# Machine-learning estimates for materials that may not exist (not simulated directly)

Calculations on TiNiY$_2$O$_6$ [P2$_1$/c, no. 14] (at T = 300 K) with ML-r²SCAN yield a lattice contribution to the thermal conductivity of 5.5 W/mK.

With ML-r²SCAN, we obtain for FeCa$_6$N$_5$ [P6$_3$/mcm, no. 193] (at T = 300 K) a lattice contribution to the thermal conductivity of 4.2 W/mK.

Calculations on FeIn2Se4 [I-42m] (at 300 K) with ML-r2SCAN+rVV10 yield a lattice contribution to the thermal conductivity of 5.5 W/mK.

With ML-r2SCAN+rVV10, we obtain for Bi$_4$CdP$_4$S [R3m, no. 160] (at T = 300 K) a lattice contribution to the thermal conductivity of 2.67 W/mK.

Calculations on AgBi3S5 [C2/m] (at 300 K) with ML-r²SCAN yield a lattice contribution to the thermal conductivity of 0.80 W/mK.

With ML-r2SCAN+U, we obtain for Al$_2$SrO$_4$ [Fd-3m, no. 227] (at T = 300 K) a lattice contribution to the thermal conductivity of 4.6 W/mK.

With ML-r²SCAN, we obtain for ZnGa2SnN4 [Pna21] (at 300 K) a lattice contribution to the thermal conductivity of 63 W/mK.

Calculations on P$_2$O$_5$ [Cmcm, no. 63] (at T = 300 K) with ML-r²SCAN yield a lattice contribution to the thermal conductivity of 9.0 W/mK.

With ML-r2SCAN+rVV10, we obtain for Mg6Be3Ag2Te9S [P-4] (at 300 K) a lattice contribution to the thermal conductivity of 2.84 W/mK.

Calculations on Sr2Sm2NiMo2O12 [R-3] (at 300 K) with ML-r2SCAN+U yield a lattice contribution to the thermal conductivity of 2.22 W/mK.

Calculations on IrCaBa$_3$O$_6$ [R-3c, no. 167] (at T = 300 K) with ML-r²SCAN yield a lattice contribution to the thermal conductivity of 4.4 W/mK.

Calculations on In$_2$Zn$_3$Se$_6$ [R3, no. 146] (at T = 300 K) with ML-r2SCAN+rVV10 yield a lattice contribution to the thermal conductivity of 4.2 W/mK.

Calculations on ZnBa$_2$As$_2$ [Cmc2$_1$, no. 36] (at T = 300 K) with ML-r2SCAN+rVV10 yield a lattice contribution to the thermal conductivity of 1.22 W/mK.

With ML-r²SCAN, we obtain for LuPtLiS$_4$ [Imma, no. 74] (at T = 300 K) a lattice contribution to the thermal conductivity of 8.7 W/mK.

Calculations on RhCaAgF$_6$ [P-31c, no. 163] (at T = 300 K) with ML-r²SCAN yield a lattice contribution to the thermal conductivity of 1.27 W/mK.

Calculations on Cr$_4$MnZnTe$_8$ [F-43m, no. 216] (at T = 300 K) with ML-r2SCAN+rVV10 yield a lattice contribution to the thermal conductivity of 8.6 W/mK.